Estimated by a model fitted to DFT

zinc-blende ZnSe, S_Se–V_Se complex in charge state +2; ML-r2SCAN; migration energy: 1.51 eV
zinc-blende InP in F-43m, complex of a Cu atom occupying an In site and Si in place of one In atom; estimated HSE06; binding energy (positive if they attract) (Fermi level at mid-gap): 0.59 eV
ZrO2, Al atom at an interstitial site [+1], tetragonal; ML-estimated HSE06; activation energy for migration: 1.74 eV
alpha-Al2O3, nearest-neighbour configuration of Nb at a site normally held by Al and the F_i defect; ML-predicted HSE06; binding energy (positive if they attract) (Nb_Al(-1) + F_i(-1) → Nb_Al–F_i(-2)): 0.18 eV
3C-SiC, K_i defect and the Sn_Si substitutional defect side by side; ML-HSE06; binding energy of the complex formed via Sn_Si(0) + K_i(+1) → Sn_Si–K_i(+1): 0.11 eV
β-Ga2O3 in C2/m, Sb_Ga-Cu_i pair; ML-HSE06; binding energy (positive if they attract) (Sb_Ga(+2) + Cu_i(+1) → Sb_Ga–Cu_i(+3)): -0.62 eV
Cu2O in Pn-3m, Re_Cu-V_O complex; ML-predicted HSE06; stabilization energy of the pair in Re_Cu(+2) + v_O(0) → Re_Cu–v_O(+2): 0.08 eV
bixbyite In2O3 in Ia-3, Mn at an In site paired with Zn substituting for In; ML-estimated HSE06; binding energy (positive if they attract) (Mn_In(0) + Zn_In(-1) → Mn_In–Zn_In(-1)): 0.11 eV
monoclinic HfO2, Ag_Hf-V_O complex; ML-HSE06; charge-conserving binding energy for Ag_Hf(-3) + v_O(0) → Ag_Hf–v_O(-3): 1.36 eV
rhombohedral LaAlO3, Nb at an Al site beside Ca at an Al site; estimated HSE06; pair binding energy at total charge +1: 0.43 eV
C in Fd-3m, O substituting C and migrating via a C vacancy in charge state +2, diamond-cubic; surrogate r2SCAN; migration barrier: 6.75 eV
Si2N2O in Cmc21, Be atom at an interstitial site beside a Ga_Si substitution; ML-HSE06; fixed-charge binding energy (q = -1): 0.4 eV
HfSiO4 in I41/amd, Ga interstitial in the -1 charge state, zircon-type; ML-estimated r2SCAN; migration barrier: 0.49 eV
bixbyite Sc2O3, Ge on Sc's site next to Ta on Sc's site; surrogate HSE06; fixed-charge binding energy for Ge_Sc(-1) + Ta_Sc(0) → Ge_Sc–Ta_Sc(-1): 0.65 eV
bixbyite Y2O3, Cl_i in charge state +3; ML-r2SCAN; migration barrier: 2.1 eV
hexagonal La2O3 in P-3m1, Zn at a site normally held by La paired with P substituting for La at nearest-neighbour distance; estimated HSE06 (remark: shallow levels aren't counted); thermodynamic charge transition level (+2/+1) from the valence band: 0.76 eV